formula; symmetry; method; estimated band gap [eV]
monoclinic Cu4B4CSe7; P2; ML-HSE; 1.9
trigonal Bi3Pd2Li7; P-3m1; ML-HSE; 0.0
cubic Cs2Ba5Ag3Bi3Sb2Pt3; F-43m; ML-HSE; 0.7
monoclinic LuK2H2Br8; P21/c; ML-HSE; 2.5
triclinic AuScBa2Cl5; P-1; ML-HSE; 0.6
cubic InCd6Se8; Fm-3m; ML-HSE; 0.0
orthorhombic AgGdBaSe2S; Cmcm; ML-HSE; 2.2
tetragonal Sn4Ir3RhBa2; P-4m2; ML-HSE; 0.0
CaCl2F8; P4/mcc; ML-HSE; 5.2
monoclinic IrPd2O6; C2/m; ML-HSE; 1.3
monoclinic ZnK4P2; C2/c; ML-HSE; 1.6
PbRuO3; Pnma; ML-HSE; 0.2